Estimates for ideal, clean interfaces

PdHg(110)/MgB2(10-10) interface; surrogate r2SCAN+rVV10; work of separation 2.32 J/m²
β-W(100)/LuRh2(100) interface; surrogate r2SCAN+rVV10; work of separation 5.93 J/m²
TaN(11-20) [P-6m2]/ThRh3(111) interface; surrogate r2SCAN+rVV10; work of separation 4.36 J/m²
W5Si3(101)/Pd5B2(100) interface; surrogate r2SCAN+rVV10; work of separation 4.1 J/m²